## MgZrSnO4 [Pnma]
ML-r²SCAN+rVV10 results
bulk modulus B: 100 GPa

## Hg3ZnGe4Te8 [P3m1]
ML-r²SCAN+rVV10 results
bulk modulus B: 39.2 GPa